## ZnPdF6 (01-12) [R-3]/BaBiO3 (20-1) [C2/m] interface
ML-r²SCAN+rVV10 with HSE06 band edges results
valence-band offset (ZnPdF6 minus BaBiO3): -2.88 eV

## CuI (110) [F-43m]/SrSe (100) [Fm-3m] interface
ML-r²SCAN+rVV10 with HSE06 band edges results
valence-band offset (CuI minus SrSe): 0.52 eV

## CaF2 (110) [Fm-3m]/La3TaO7 (001) [Cmcm] interface
ML-r²SCAN+rVV10 with HSE06 band edges results
valence-band offset (CaF2 minus La3TaO7): -3.19 eV

## R-3c GaF3(01-12) on R-3m GaGeTe(0001)
ML-r²SCAN+rVV10 with HSE06 band edges results
valence-band offset (GaF3 minus GaGeTe): -7.03 eV